Output of a DFT surrogate (not simulated directly)

With ML-r²SCAN, we obtain for Ta2Rh9Cu in P4/mmm a R(633 nm) of 64.4 %.
Calculations on CsNpV2S8 in P-3m1 with ML-r²SCAN yield a hole effective mass in the ab plane of 1.84 m0.
Calculations on intermetallic V₂AuAl₃ in P-4m2 with ML-r²SCAN yield a R(633 nm) of 50.9 %.
With ML-r²SCAN+U, we obtain for Ni₃O₄ (nickel oxide) in Fd-3m a volume of 9.68 Å³/atom.
Calculations on the NiTe₂ (0001)/V₂O₅ (001) interface with ML-r²SCAN+rVV10 with HSE06 band edges (remark: this method failed a lab check) yield a p-type barrier height of 2.42 eV.
Calculations on YGa₂ on Ge (111) with ML-r²SCAN with HSE06 band edges (remark: this method failed a lab check) yield a p-type barrier height of 0.25 eV.
With ML-r²SCAN, we obtain for K₂TiO₃ (potassium titanium oxide) in Cmce an electron Fröhlich parameter α_e of 7.5.
Calculations on Ac₄Se₂S in R-3m with ML-r²SCAN+rVV10 yield a ρ × λ (best axis) of 31.4 ×10⁻¹⁶ Ω m².